Please note that all values here are machine-learned estimates of the indicated method's results, not actual calculations or measurements. Some random noise has been added.

ML-HSE06 binding energy for the nearest-neighbour configuration of interstitial W and interstitial Ag in wurtzite GaN (remark: all defects neutral): about 2.3 eV.
Estimated binding energy for a single Cl adatom and the Si_W substitutional defect in adjacent positions in the monolayer WSe2 lattice (remark: all defects neutral) (ML-HSE06): 0.6 eV.
For the W-on-B substitution next to an extra Sc atom between lattice sites in BAs, we find the ML-HSE06 defect-pair binding energy (all species neutral, positive for attraction) to be 2.3 eV.
For the binding energy (energy released when two neutral defects form a neutral pair) for an extra Ag atom between lattice sites and one P atom in place of a host O atom in adjacent positions in the HfO2 (P21/c) lattice, the ML-HSE06 value is 4.4 eV.
For the 1NN complex of Au occupying one Si site with N at a site normally held by C in 3C-SiC, the defect binding energy (pair and separate parts all uncharged, positive means bound) at the ML-HSE06 level of theory is 2.6 eV.
Turning to a single Pd atom replacing W with the Se monovacancy as its nearest neighbour in bulk 2H-WSe2, the ML-HSE06 complex binding energy (sum of the two neutral formation energies minus that of the neutral pair) amounts to 1.5 eV.
In ML-HSE06, the pair binding energy (neutral charge states, negative if unbound) associated with a defect pair in tetragonal SrTiO3 with the Cd_Sr substitutional defect next to the Al interstitial is 2.5 eV.
With the ML-HSE06 functional, the defect-pair binding energy for an extra Mn atom between lattice sites with interstitial Ti as its nearest neighbour in BN (P63/mmc) (remark: all defects neutral) works out to about 1.4 eV.
